Crystal; Theory; Remark; Conduction-edge offset (barrier for electrons) [eV]
a-Pr0.6N0.4O1.9/4H-SiC; ML-r²SCAN with hybrid band edges; "a learned potential made the glass; this method failed a lab check; 4f levels left out"; 0.35